1. amorphous SiLiGeOx (Si:Li:Ge = 70:21:9): ML-r2SCAN meta-GGA (remark: a learned potential made the glass) static dielectric constant 5.0
2. amorphous Ge–Si–Se–S (23 at.% Ge, 31 at.% Si, 27 at.% Se and 19 at.% S): ML-r2SCAN meta-GGA (remark: a learned potential made the glass) static dielectric constant 10
3. amorphous Ge–As–Te–S (19 at.% Ge, 7 at.% As, 26 at.% Te and 48 at.% S): ML-r2SCAN meta-GGA (remark: a learned potential made the glass) static dielectric constant 10
4. amorphous Hf-Zr-Mg-O-N (cation ratio Hf:Zr:Mg = 80:11:9, N/(N+O) = 0.18): ML-r2SCAN meta-GGA (remark: a learned potential made the glass) static dielectric constant 22
5. amorphous boron aluminum oxide (B₀.₈₅Al₀.₁₅O₁.₅): ML-r2SCAN meta-GGA (remark: a learned potential made the glass) static dielectric constant 3.9
6. amorphous Si-B-O-N (cation ratio Si:B = 59:41, N/(N+O) = 0.29): ML-r2SCAN meta-GGA (remark: a learned potential made the glass) static dielectric constant 4.5
7. amorphous Y-Al-B-O-N (cation ratio Y:Al:B = 66:23:11, N/(N+O) = 0.5): ML-r2SCAN meta-GGA (remark: a learned potential made the glass) static dielectric constant 18
8. amorphous TeNbOx (Te:Nb = 59:41): ML-r2SCAN meta-GGA (remark: a learned potential made the glass) static dielectric constant 26
9. amorphous Si-Al-Zr-Mg-O-N (cation ratio Si:Al:Zr:Mg = 38:36:15:11, N/(N+O) = 0.5): ML-r2SCAN meta-GGA (remark: a learned potential made the glass) static dielectric constant 11
10. amorphous B-Al-Si-O-N (cation ratio B:Al:Si = 47:44:9, N/(N+O) = 0.37): ML-r2SCAN meta-GGA (remark: a learned potential made the glass) static dielectric constant 6.8
11. amorphous NbCaBaOx (Nb:Ca:Ba = 69:23:8): ML-r2SCAN meta-GGA (remark: a learned potential made the glass) static dielectric constant 19
12. amorphous Ge–Si–Te–Se (28 at.% Ge, 27 at.% Si, 24 at.% Te and 21 at.% Se): ML-r2SCAN meta-GGA (remark: a learned potential made the glass) static dielectric constant 15
13. amorphous Fe48B31Al21 oxynitride with 33% N: ML-r2SCAN meta-GGA (remark: a learned potential made the glass) static dielectric constant 10
14. amorphous Ta63La26Hf11 oxide: ML-r2SCAN meta-GGA (remark: a learned potential made the glass) static dielectric constant 20
15. amorphous H44C26Si18B12 at 2.329 g/cm³: ML-r2SCAN meta-GGA (remark: a learned potential made the glass) static dielectric constant 8
16. amorphous Si65Al24Ba11 oxynitride with 5% N: ML-r2SCAN meta-GGA (remark: a learned potential made the glass) static dielectric constant 6.1